Calculated results with some random noise added

We ran approximate r2SCAN on migration of the Mn interstitial in Si2N2O (disilicon dinitride oxide) [No. 36] (orthorhombic, q = +2, unpaired electrons: 5) and found that its migration barrier (along [0 0 1]) is 0.67 eV.